A fitted model's guesses for real and hypothetical materials

[ML-DFT-PBEsol] Sr4CoGe6Pd (No. 69), (1 1 1) facet: WF = 3.26 eV
[ML-DFT-r2SCAN] SrCaCo2Si4 (No. 63) (remark: without LO-TO splitting): highest Γ-point phonon frequency = 426 cm^-1
[ML-r²SCAN+rVV10] fcc Pt(100)/orthorhombic ZrSi(010) (remark: this method failed a lab check): work of separation (WoS) = 5.35 J/m2
[ML-DFT-r2SCAN] LaNiPdGa (No. 160), (11-20) facet: WF = 3.54 eV
[ML-DFT-r2SCAN] ScNi2Ga/AlAs(001) Schottky junction: energy per unit interface area = 0.22 J/m2
[ML-r²SCAN+rVV10] CuCaHgTe3 (No. 194): ΔHf = -0.58 eV per atom
[ML-DFT-HSE06] CsRbLi2GeO4 (No. 2), (0 0 1) facet, from the bulk band edges: IP = 4.18 eV
[ML-r²SCAN+rVV10] InGaS2 (No. 9): bulk elastic modulus = 30.7 GPa